Estimates, from a fitted model

Columns: ML-estimated lattice constant c [Å]; ML-estimated thermal expansion coefficient α [ppm/°C]; ML-estimated hardness H [GPa]
EuCO3F (space group P-62c) | 6.90 12 6.1
cerium silver cadmium arsenide (CeAgCdAs2) (space group P-3m1) | 7.50 14 2.65
LiLaF4 (space group I41/a) | 9.74 13 2.45
Ce2Si2.5Al0.8O3.5N3.2 (space group P-42_1m) | 5.92 6.8 14.3
strontium platinum iodide (SrPt3I2) (space group P6/mmm) | 5.86 16 1.92
Li3H5Mg (space group P4/mbm) | 6.92 24 2.72
CdSnTeO6 (space group P312) | 5.12 7.8 4.86
GdRu9Si4 (space group I4/mcm) | 6.95 9 9.5
YBrO (space group P4/nmm) | 7.96 18 2.86
CeGa7Co2 (space group I4/mmm) | 10.78 15 5.0
cesium potassium gallium fluoride (Cs2KGaF6) (space group R-3m) | 13.33 29 1.59
sodium ruthenium zirconium oxide (NaRu0.96Zr0.04O2) (space group R-3m) | 16.40 13 6.6
OsRh (space group P63/mmc) | 3.598 6.3 3.50
EuC2O2F2 (space group R3c) | 10.79 19 3.42
potassium zinc oxide (KZnO2) (space group R-3m) | 12.51 18 2.58
cerium iron silicide (CeFe2Si2) (space group I4/mmm) | 10.10 12 7.9
FeSeBrO4 (space group P4/nmm) | 11.25 17 2.68
silver sodium aluminum selenide (Ag0.3Na0.7AlSe2) (space group I-42d) | 10.87 15 1.90
cesium copper sulfide (CsCu6S4) (space group I4/mmm) | 10.42 28 1.13
GaH4AsF4 (space group P4_2/mbc) | 8.80 26 1.75
La2.7Y0.3Ga1.6Fe0.1Te7 (space group P6_3) | 9.20 14 2.23
intermetallic Rb10Ga6Sn3 (space group P4_2/mnm) | 14.35 33 1.10
praseodymium hafnium antimonide (Pr3HfSb5) (space group P6_3/mcm) | 6.30 13 3.76
nickel manganese oxide (NiMn7O12) (space group R-3) | 11.24 9 10.4